P42/mnm TiO2(100) on Cm AlGa3N4(010) [wurtzite (11-20)] by ML-r²SCAN+rVV10 with HSE06 band edges → VBM of TiO2 relative to AlGa3N4 -0.86 eV